tetragonal Ga4GeSb2Se (space group I-42m, No. 121)
functional: ML-r2SCAN+rVV10
shear modulus: 34.1 GPa

tetragonal ordered In0.5Al0.5N (space group I-42d, No. 122), interstitial H (H(i))
functional: ML-HSE06
remark: further charges may be stable
transition level above valence band (+1/0): 2.56 eV

HfAl3 contact to Ga2AsSb(110)
functional: ML-r2SCAN with HSE06 band edges
remark: this method failed a lab check
electron barrier: 0.06 eV

Li3SiPSe3O4 (space group P212121)
functional: ML-r2SCAN
electronic permittivity by r2SCAN: 3.52